formula, space group, system, theory, remark, result
InP, F-43m, Zn on In's site, "an ML model of the study of a defect (r2SCAN+rVV10, against HSE06's band edges)", further charges may be stable, defect formation energy at mid-gap under the most favorable growth conditions 0.23 eV
Co5CuAl6 intermetallic, "Cmmm, #65", -, ML-DFT (r2SCAN), -, bulk elastic modulus 172 GPa
Bi11Se8S8, "P-4, #81", (001) slab, ML-DFT (r2SCAN), -, ΔE_H* (r2SCAN) 0.04 eV
Li4BaP2, R-3m, (0001) surface, ML-DFT (r2SCAN), -, ionization energy 3.00 eV
Im-3m W(110) on P4/nmm WO3(001), -, -, ML-r2SCAN+rVV10 with HSE06 band edges, this method failed a lab check, Φ_Bn -0.88 eV
YAu/BAs (110) Schottky junction, -, -, ML-r2SCAN with HSE06 band edges, this method failed a lab check, Φ_Bn 1.49 eV
Mg0.6Hf0.4O0.85N0.37 in contact with 4H-SiC, -, -, ML-r2SCAN with hybrid band edges, a learned potential made the glass; this method failed a lab check, conduction band offset (Mg0.6Hf0.4O0.85N0.37 relative to 4H-SiC) 0.01 eV
SiTeSe, "R-3m, #166", "neutral Se-site vacancy (V_Se), under selenium-rich conditions", ML-r2SCAN+rVV10, -, ΔE_f 1.64 eV
thallium copper oxide (TlCu3O2), "F-43m, #216", -, ML-r2SCAN+U, -, hole effective mass 1.95 m_e
"amorphous As–Sb–Se (10 at.% As, 43 at.% Sb and 47 at.% Se)", -, -, ML-r2SCAN with HSE06's shift, a learned potential made the glass; this method failed a lab check, predicted band gap energy by the Tauc method 0.93 eV
"Lu5Si3/Si (111) Schottky junction, with H segregation", -, -, ML-r2SCAN with HSE06 band edges, this method failed a lab check, Φ_Bn 0.21 eV
"amorphous Fe–Ta–B (55 at.% Fe, 18 at.% Ta and 27 at.% B)", -, -, ML-DFT (r2SCAN), a learned potential made the glass, mass density ρ_m 9.92 g/cm^3
mercury bismuth oxide (HgBi4O8), "P21/m, #11", -, ML-DFT (r2SCAN), -, high-frequency dielectric constant ε_∞ (r2SCAN) 6.44
IrPb on top of HfO2, -, -, ML-DFT (r2SCAN), a learned potential made the glass; this method failed a lab check, "Φ_m,eff 4.22 eV"
Ba4Sr2Ge3W2N12, P-1, W on Sr's site, ML-hybrid DFT (HSE06), further charges may be stable, (0/−1) charge transition level above the VBM 3.03 eV
amorphous MgAlSiOx (Mg:Al:Si = 57:27:16), -, -, ML-DFT (r2SCAN), a learned potential made the glass, energy of formation (E_form) -2.95 eV/atom